Cu3Te3Ti (R-3) / ML-r2SCAN / rigidity modulus: 27.2 GPa
two-layer bismuth (group 64) / ML-r2SCAN+rVV10 (remark: this method failed a lab check) / reversible work of separation per unit interface area: 0.374 J/m^2
Pd3TeY4(10-12) surface (P63/mmc) / ML-r2SCAN+rVV10 / specific surface energy: 1.19 J/m^2
NiO6Sc2Ti (P21/m) / ML-r2SCAN+U / bulk modulus K: 191 GPa
amorphous silicon indium tungsten oxide (In/(Si+In+W) = 0.38, W/(Si+In+W) = 0.16) / ML-r2SCAN with HSE06's shift (remark: a learned potential made the glass; this method failed a lab check) / predicted optical band gap (Tauc): 4.32 eV
HoNaTe2 (R-3m) / ML-HSE06 with spin-orbit coupling where it matters, over all directions / electron band mass: 0.43 m_e
BaLu2Se4 (Pnma) / ML-r2SCAN+rVV10 / m_h*: 0.68 m_e
amorphous Si56Al34Mg10 oxide / ML-r2SCAN+rVV10 (remark: a learned potential made the glass) / E-modulus: 87 GPa
Sc2Te (C2/m) / ML-r2SCAN+rVV10 / rigidity modulus: 35.8 GPa
As2Cd2Sr(10-11) surface (P-3m1) / ML-r2SCAN / ionization potential: 3.97 eV
praseodymium disilicate–germanium interface / ML-r2SCAN with hybrid band edges (remark: a learned potential made the glass; this method failed a lab check; 4f levels left out) / conduction-band offset (Pr2Si2O7 minus Ge): 3.39 eV
amorphous SiO2/HfO2 with a mixed-oxide dipole layer (75% Po, 25% Ba) / ML-r2SCAN (remark: a learned potential made the glass; this method failed a lab check; the HfO2 is largely crystalline) / threshold voltage shift ΔV_th: -1.049 V
Fe2N3Si4(0001) surface (P-3m1) / ML-r2SCAN / specific surface energy: 1.16 J/m^2
CuInPdTh2(10-17) surface (R-3m) / ML-r2SCAN / electron work function: 3.45 eV
a-Hf-Zr-Si-O (cation ratio Hf:Zr:Si = 77:15:8) / ML-r2SCAN+rVV10 (remark: a learned potential made the glass) / E-modulus: 143 GPa
CoPO3F·2H2O (P-1) / ML-r2SCAN+U+rVV10 (remark: without LO-TO splitting) / ω_max(Γ): 3586 cm-1